Output of a DFT surrogate for materials that may not exist:

amorphous As81Y19 oxynitride with 5% N
functional: an ML model of a learned potential
density: 3.96 g/cm³

germanium-selenium-sulfur glass (21 at.% Ge, 10 at.% Se and 69 at.% S)
functional: an ML model of a learned potential
density: 2.47 g/cm³

Si<sub>22.5</sub>Sc<sub>15</sub>Y<sub>2</sub>O<sub>40.5</sub>N<sub>20</sub> glass
functional: an ML model of a learned potential
density: 3.23 g/cm³

amorphous La63Sb37 oxynitride with 24% N
functional: an ML model of a learned potential
density: 5.63 g/cm³

germanium-antimony-sulfur glass (11 at.% Ge, 10 at.% Sb and 79 at.% S)
functional: an ML model of a learned potential
density: 2.66 g/cm³

gallium-germanium-silicon-tellurium-selenium glass (5 at.% Ga, 27 at.% Ge, 11 at.% Si, 18 at.% Te and 39 at.% Se)
functional: an ML model of a learned potential
density: 4.42 g/cm³

germanium-antimony-tellurium-selenium glass (45 at.% Ge, 13 at.% Sb, 25 at.% Te and 17 at.% Se)
functional: an ML model of a learned potential
density: 5.22 g/cm³

amorphous Sb96Sc4 oxynitride with 9% N
functional: an ML model of a learned potential
density: 4.87 g/cm³